Estimates for ideal, clean interfaces

compound	theory	interfacial work of separation [J/m^2]
orthorhombic Pd3B(001) covered by trigonal Ta2N(10-10)	surrogate r²SCAN+rVV10	3.7